Calculated results with some random noise added

Crystal	Space group	Case	Theory	Remark	Result
HfO2	Pca21	Br(i)(+1), polar orthorhombic	approximate r2SCAN	-	kinetic barrier to long-range diffusion (along [1 0 0]) 1.37 eV
4H-SiC	-	O replacing a C atom beside N on the C site	approximate HSE06	-	transition level above valence band (+3/+2) 1.22 eV
Hf0.5Zr0.5O2 in hafnia's polar orthorhombic form, with Hf and Zr in alternate (001) planes	-	Ti in place of one Hf atom beside substitutional Al on the Hf sublattice	approximate HSE06	Al_Hf–Ti_Hf can rearrange into a lower defect	transition level above valence band (-1/-2) 4.09 eV
α-Al2O3	-	Ca substituting for Al and C occupying one Al site on neighbouring sites	approximate HSE06	-	ε(0/-1) − E_V 5.07 eV